Rough figures, taken from calculations and perturbed at random

α-GaN, In-on-Ga substitution as a nearest neighbour of the Mn_Ga substitutional defect
functional: approximate HSE06
transition level above valence band (+2/+1): 0.47 eV

monoclinic HfO2 (P21/c), Zr on the Hf sublattice and Ti occupying one Hf site side by side
functional: approximate HSE06
energy of the 0/-1 transition above the valence band top: 3.88 eV

α-Al2O3, Cl on O's site next to a vacancy of Al
functional: approximate HSE06
remark: Cl_O–v_Al(+3) can rearrange into a lower defect; Cl_O–v_Al(+2) can rearrange into a lower defect; Cl_O–v_Al can rearrange into a lower defect
+3/+2 level relative to the VBM: 0.5 eV